Calculated results with some random noise added

4H-SiC (P63mc), nearest-neighbor pair of an extra, interstitial N atom and Cl replacing a C atom / approximate HSE06 (remark: N_i can rearrange into a lower defect) / defect-pair binding energy for Cl_C(0) + N_i(-1) → Cl_C–N_i(-1): 2.15 eV
HfO2, +1 state of In(i), polar orthorhombic / approximate HSE06 / activation energy for migration (along [0 0 1]): 1.49 eV
hafnon, HfSiO4, N substituting for O directly beside substitutional B on the Si site / approximate HSE06 / pair binding energy (B_Si(-1) + N_O(-1) → B_Si–N_O(-2)): -0.61 eV
w-AlN, interstitial H atom as a nearest neighbour of Li at a site normally held by Al / approximate HSE06 / binding energy of the pair in charge state -1: 2.86 eV
alpha-Al2O3, complex of Si in place of one Al atom and interstitial O / approximate HSE06 / transition level above valence band (-1/-3): 6.99 eV
HfZrO4 (Pc), Ga_Hf-H_i complex, an ordered alloy / approximate HSE06 / association energy for Ga_Hf(-1) + H_i(-1) → Ga_Hf–H_i(-2): 0.18 eV